Crystal	Symmetry	System	Functional	Result
AgAlSe2(101) [I-42d]/RbBr(110) [Fm-3m] interface	-	-	ML-r2SCAN+rVV10 with HSE06 band edges	valence band offset ΔEv (positive if lower in RbBr) 1.73 eV
GdIn3	Pm-3m	(2 2 1) facet	ML-RPBE	RPBE ΔE_ads(*H) 0.11 eV